Within ML-DFT (r2SCAN), Mg₂O₅Sc₁₂ [#186] is found to have an electrical resistivity at 300 K of 148 micro-ohm cm.